ML estimates for known or invented materials:

Calculations on a W_{Nb} center in monoclinic CuNb13O33 (space group #12) with ML-r2SCAN with HSE06 band edges (remark: further charges may be stable) yield an acceptor ionization energy (0/−) of 2.2 eV.

With ML-hybrid DFT (HSE06), we obtain for N on Te's site in HgCd2Te2Se (space group Cmc21) (remark: further charges may be stable) an acceptor ionization energy (0/−) of 0.0 eV.

With ML-hybrid DFT (HSE06), we obtain for a B_{Zr} center in tetragonal O4Pb2Zr (space group #135) (remark: further charges may be stable) an acceptor ionization energy (0/−) of 0.7 eV.

Calculations on a Se_{Ga} center in monoclinic AgBe2GaSe2Te2 (space group #14) with ML-r2SCAN+rVV10 with HSE06 band edges (remark: further charges may be stable) yield an acceptor ionization energy (0/−) of 0.8 eV.

With ML-r2SCAN with HSE06 band edges, we obtain for Cu on Zn's site in ZnMo2O7 (space group P21) (remark: further charges may be stable) an acceptor ionization energy (0/−) of 3.8 eV.

With ML-hybrid DFT (HSE06), we obtain for Ca on Y's site in Y2SiO5 (space group P21/c) (remark: further charges may be stable) an acceptor ionization energy (0/−) of 0.8 eV.

Calculations on Ti on As's site in AgTiO(AsO4) (space group C2/c) with ML-hybrid DFT (HSE06) (remark: further charges may be stable) yield an acceptor ionization energy (0/−) of 0.7 eV.

Calculations on a Nb_{Zr} center in triclinic ordered Hf0.75Zr0.25O2 (space group #2) with ML-DD-RSH-CAM (remark: further charges may be stable) yield an acceptor ionization energy (0/−) of 4.9 eV.

With ML-r2SCAN with HSE06 band edges, we obtain for Al on Mg's site in Mg3N2 (space group I-42d) (remark: further charges may be stable) an acceptor ionization energy (0/−) of 2.9 eV.

With ML-r2SCAN+rVV10 with HSE06 band edges, we obtain for a V_{Se} center in monoclinic Se4Te2W3 (space group #8) (remark: further charges may be stable) an acceptor ionization energy (0/−) of 0.9 eV.

With ML-r2SCAN with HSE06 band edges, we obtain for tin on the dysprosium site in Sn2DyNbO6 (space group P21/c) (remark: further charges may be stable; 4f levels left out) an acceptor ionization energy (0/−) of 1.3 eV.

With ML-r2SCAN with HSE06 band edges, we obtain for Si on Al's site in Al2SiO5 (space group P42/mnm) (remark: further charges may be stable) an acceptor ionization energy (0/−) of 6.3 eV.

Calculations on a F_{i} center in orthorhombic F2H4NRb (space group #62) with ML-hybrid DFT (HSE06) (remark: further charges may be stable) yield an acceptor ionization energy (0/−) of 2.8 eV.

With ML-hybrid DFT (HSE06), we obtain for a C_{Bi} center in monoclinic BiSb7Te12 (space group #12) (remark: further charges may be stable) an acceptor ionization energy (0/−) of 0.0 eV.

With ML-r2SCAN with HSE06 band edges, we obtain for Si vacancy in CaY2Si4PbSe5S8 (space group P21/m) (remark: further charges may be stable) an acceptor ionization energy (0/−) of 1.4 eV.

With ML-r2SCAN with HSE06 band edges, we obtain for a Mn_{Sc} center in calcium ferrite-type O4Sc2Sr (remark: further charges may be stable) an acceptor ionization energy (0/−) of 3.1 eV.